Estimated by a model fitted to DFT

In2O3 (indium sesquioxide) in #206, P–vacancy pair moving on the In sublattice, bixbyite, q = -3 / ML-predicted r²SCAN / migration barrier: 2.35 eV